README: all listed values are machine-learned estimates of what the stated method would give and should not be cited as calculations or measurements. Some random noise has been added.

For substitutional Be adjacent to substitutional Re (BeGe–ReGe) in Ge (germanium), we find the ML-predicted HSE06 hybrid DFT Eb for neutral defects (> 0 is attractive) to be 0.2 eV.
The ML-predicted r2SCAN meta-GGA result for the relaxed work of separation of the Sn(100)/NbN(001) interface with 13.4 atoms of B per square nanometre (remark: not checked against measurements) is 1.2 J/m².
Here the binding energy (positive if they attract) (between neutral defects) for a Fe interstitial defect complexed with Sc replacing Si in zinc-blende Si0.5Ge0.5 (ordered alloy phase) is given by ML-predicted HSE06 hybrid DFT as 1.17 eV.
Evaluating the interfacial work of separation for Tl(0001) deposited over 2.33 ML of H on polar orthorhombic hafnia-structured HfO₂(210) (remark: this method failed a lab check: a work of adhesion's change between two substrates) with ML-predicted r2SCAN+rVV10 gives 0.54 J/m².
ML-predicted HSE06 hybrid DFT predicts the pair binding energy for neutral defects (positive means attraction) for the (P_N–B_i) defect complex in BN (F-43m, no. 216) to be 0.8 eV.
When Cd on Si's site next to Zn on Si's site in diamond cubic Si (Fd-3m) is treated with ML-predicted HSE06 hybrid DFT, the E_bind for neutral defects (energy released on pairing) is about 1.3 eV.
